Learned estimates of DFT results for real and hypothetical materials:

Within ML-r2SCAN+rVV10 with HSE06 band edges, Se on In's site in LiInSe2 (space group Pna21) (remark: further charges may be stable) is found to have a (+/0) level relative to the valence band maximum of 1.04 eV.

Within ML-DFT-r2SCAN, Li11CuW6O24 (space group P1) is found to have a r2SCAN high-frequency relative permittivity of 3.75.

amorphous As20Se70Te10 was studied in an ML model of a learned potential, where its ρ equals 4.39 g/cc.

Within ML-r2SCAN+rVV10, K2Mg3Cl8 (space group C2/m) is found to have a mean κ_lat at 300 K with no phonon–isotope scattering (r2SCAN phonon BTE) of 1.65 W/m·K.

Na4Tl4SnPbSe6 (space group P4/ncc) was studied in ML-r2SCAN+rVV10, where its hole effective mass mp* equals 0.268 m_e.

Within ML-DFT-r2SCAN, Y8RhCu2 (space group C2/m) is found to have an ωp of 1.91 eV.

KPaNb2O8 (space group P-3m1) was studied in ML-DFT-r2SCAN, where its hole effective mass mp* equals 3.09 m_e.

C6H5N3OS (space group P21) was studied in ML-r2SCAN+rVV10, where its hole effective mass mp* equals 6.1 m_e.